Estimated by a model fitted to DFT

When Pm-3m Sc3InN(110) on Fm-3m Rb2S(110) is calculated with ML-estimated r²SCAN+rVV10 (remark: this method failed a lab check: work of separation), the work of separation (WoS) is 0.86 J/m2.
When CuS(0001) (P63/mmc) with a Sc5Ge3(10-10) (P63/mcm) overlayer is calculated with ML-estimated r²SCAN+rVV10, the work of separation (WoS) is 3.7 J/m2.
We ran ML-estimated r²SCAN+rVV10 on BaZrN2(001) (P4/nmm) with a NbO(110) (Pm-3m) overlayer (remark: this method failed a lab check: work of separation) and found that its work of separation (WoS) is 1.53 J/m2.
We ran ML-estimated r²SCAN+rVV10 on VB2(10-11) (P6/mmm) with a ScGe(010) (Cmcm) overlayer and found that its work of separation (WoS) is 2.76 J/m2.
When MoB2(01-12) (R-3m) with a Nb3Pt(111) (Pm-3n) overlayer is calculated with ML-estimated r²SCAN+rVV10, the work of separation (WoS) is 4.62 J/m2.
When Y(0001) on HfO2(100) (polar orthorhombic hafnia structure) is calculated with ML-estimated r²SCAN+rVV10 (remark: this method failed a lab check: a work of adhesion's change between two substrates), the interfacial cleavage energy is 2.3 J/m2.
We ran ML-estimated r²SCAN+rVV10 on Ba2BiSbO6(11-20) (R-3) with a W(110) (Pm-3n) overlayer (remark: this method failed a lab check: work of separation) and found that its work of separation (WoS) is 2.52 J/m2.
We ran ML-estimated r²SCAN+rVV10 on P-62m TaN(10-10) on Fm-3m ZrO2(110) (remark: this method failed a lab check: work of separation) and found that its work of separation (WoS) is 3.38 J/m2.
We ran ML-estimated r²SCAN+rVV10 on SrGa4O7(100) (C2/c) with a MoO2(100) (P42/mnm) overlayer (remark: this method failed a lab check: work of separation) and found that its work of separation (WoS) is 1.62 J/m2.
We ran ML-estimated r²SCAN+rVV10 on Ca2Ge(100) (Pnma) with a TaN(11-20) (P-62m) overlayer (remark: this method failed a lab check: work of separation) and found that its work of separation (WoS) is 1.56 J/m2.
When F-43m ZnSe(100) on Pa-3 RuS2(100) is calculated with ML-estimated r²SCAN+rVV10, the work of separation (WoS) is 1.07 J/m2.
When R-3 MnTiO3(10-14) on P21/m HfS3(001) is calculated with ML-estimated r²SCAN+rVV10, the work of separation (WoS) is 0.38 J/m2.
We ran ML-estimated r²SCAN+rVV10 on R-3m RbYS2(0001) on Fm-3m CrN(100) and found that its work of separation (WoS) is 0.33 J/m2.
When Pt(001) on C49-type HfSi2(111) is calculated with ML-estimated r²SCAN+rVV10 (remark: this method has passed no lab check, and failed one on pairs that react), the interfacial cleavage energy is 4.69 J/m2.
We ran ML-estimated r²SCAN+rVV10 on Fd-3m ZrMo2(110) on Pnma Ca3SiO(100) (remark: this method failed a lab check: work of separation) and found that its work of separation (WoS) is 1.66 J/m2.
We ran ML-estimated r²SCAN+rVV10 on P21/c Co2Al9(001) on Fm-3m SnTe(100) (remark: this method failed a lab check: work of separation) and found that its work of separation (WoS) is 1.38 J/m2.
We ran ML-estimated r²SCAN+rVV10 on ThCu2P2(0001) (P-3m1) with a VNi3(001) (I4/mmm) overlayer (remark: this method failed a lab check: work of separation) and found that its work of separation (WoS) is 2.91 J/m2.
We ran ML-estimated r²SCAN+rVV10 on P63/mmc Hf(0001) on Fm-3m Au(111) and found that its work of separation (WoS) is 3.98 J/m2.
We ran ML-estimated r²SCAN+rVV10 on Rh(111) on HfSi2(101) (C49 structure) (remark: this method has passed no lab check, and failed one on pairs that react) and found that its interfacial cleavage energy is 4.59 J/m2.
We ran ML-estimated r²SCAN+rVV10 on I4/m Zr5Te4(110) on Pm-3m KMgF3(110) (remark: this method failed a lab check: work of separation) and found that its work of separation (WoS) is 0.54 J/m2.
When HfO2(11-1) (P21/c) with a Ta(110) (Im-3m) overlayer is calculated with ML-estimated r²SCAN+rVV10 (remark: this method failed a lab check: work of separation), the work of separation (WoS) is 2.09 J/m2.
When Pm-3m YbHg(110) on I4/mmm TiGa3(112) is calculated with ML-estimated r²SCAN+rVV10, the work of separation (WoS) is 2.11 J/m2.
When Na3P(0001) (P63/mmc) with a Ti3AlC(100) (Pm-3m) overlayer is calculated with ML-estimated r²SCAN+rVV10 (remark: this method failed a lab check: work of separation), the work of separation (WoS) is 0.88 J/m2.
We ran ML-estimated r²SCAN+rVV10 on Ca(111) on BaO-ended BaZrO3(001) (cubic perovskite structure) (remark: this method failed a lab check: a work of adhesion's change between two substrates) and found that its interfacial cleavage energy is 0.85 J/m2.